SrCoNiSb2 (I-4m2, tetragonal) by ML-r²SCAN => Debye temp. 281 K
Mg2GeSnN4 (Pmn21, orthorhombic) by ML-r²SCAN => strongest infrared line wavenumber 562 1/cm
Mo3Te2O15 (Cc, monoclinic) by ML-r²SCAN => sub-bandgap reflectance 0.130
junction between GaP and InxAl1−xAs (x = 0.25), coherently strained to (001)-oriented InP by ML-HSE06 with spin–orbit coupling => estimated energy gap of In0.25Al0.75As 1.79 eV
Sr8Rh2Sn (Cmcm, orthorhombic) by ML-r²SCAN => Im ε_inter at ħω = 2 eV 12.3
V6AlGe (Pm-3, cubic) by ML-r²SCAN (remark: probably metallic, and in good metals electrons carry most of the heat) => κph,min 1.25 W/m·K
TcIr2B (Cmcm, orthorhombic) by ML-r²SCAN => volume 12.4 Å³ per atom
Ag6TaVS8 (P-4m2), at 300 K by ML-r2SCAN+rVV10 => thermal diffusivity α (lattice only) 0.95 mm²/s
CrFePt6 (P4/mmm) by ML-r²SCAN => d ln M/d ln V 0.56
BaCaSn (Pnma, orthorhombic) by ML-r²SCAN => frequency of the highest longitudinal optical (LO) mode at the Γ point 178 1/cm
MgZn3F8 (Cm, monoclinic) by ML-r²SCAN => phonon free energy Fph(600 K) -92 meV atom⁻¹
Li2InVSe2S2 (C2) by ML-r²SCAN => electron-polaron binding energy Eb 72 meV
ScAsO4 (P21/c, monoclinic), at a temperature of 300 K by ML-r²SCAN => phonon thermal conductivity (κph) 5.7 W/m·K
La4CNF2 (P2/m, monoclinic) by ML-r²SCAN => ρλ along the most favorable axis 15.1 ×10⁻¹⁶ Ω m²
Y4InCu12 (Im-3m, cubic) by ML-r²SCAN => universal anisotropy index (5G_V/GR + KV/KR − 6) 0.191
Sc4RhPt2Zn (R-3m, rhombohedral) by ML-r²SCAN => Im ε_inter at ħω = 1.5 eV 10.5
Ge2Sn2SiS6 (Cc, monoclinic) by ML-r²SCAN => hydrostatic charge coefficient dh (absolute value) 22.92 pC/N
hexagonal Ti3AlC2(0001)/cubic BaS(100) stack, coincidence cell 2 by ML-r2SCAN+rVV10 => closest atomic contact across the interface 2.49 Å
Zr3AsN (I4/mcm, tetragonal) by ML-r²SCAN => Im ε_inter at ħω = 0.75 eV 47.1
La2NiAg (P21/m, monoclinic) by ML-r²SCAN => real part of the dielectric constant at a wavelength of 633 nm -4.1
Ba2Pd4As3 (I-4m2, tetragonal) by ML-r²SCAN => density 7.70 g/cc
ScMg13 (Fm-3c, cubic) by ML-r²SCAN => volume 23.1 Å³ per atom
MgTi2 (I4/mmm) by ML-r²SCAN => reflectivity at the bottom of the spectral dip 53.4 %
C16H28N2NiO8 (Pmc21, orthorhombic) by ML-HSE06 => estimated direct band gap 4.84 eV
Ca6Ag5Si (Pmm2, orthorhombic) by ML-r²SCAN => lowest plasmon excitation energy 10.0 eV
HfZrN2I2 (Pmm2) by ML-r2SCAN with spin–orbit coupling => valence-band spin-splitting coefficient α 0.1143 eV Å
Mg2Zn5Pt16Rh2 (P63mc, hexagonal) by ML-r²SCAN => cohesive energy per atom with spin-orbit coupling (SOC) 4.58 eV atom⁻¹
Zn10Tc2Ir3Pd15Pt30 (I-4) by ML-r²SCAN => degree of spin polarization of the current 3 %
Y2TaFe4P3 (P-4m2, tetragonal) by ML-r²SCAN => R at λ = 450 nm 46.1 %
Pt5YBi (I4/mmm, tetragonal) by ML-LDA => volume 17.8 Å³ per atom
BaCoWO6 (C2, monoclinic) by ML-r2SCAN+U shifted to the HSE06 gap => Abbe no. 11.2
RbGaMo2O8 (P-3m1) by ML-r2SCAN with spin–orbit coupling => valence-band spin-splitting coefficient α 0.0000 eV Å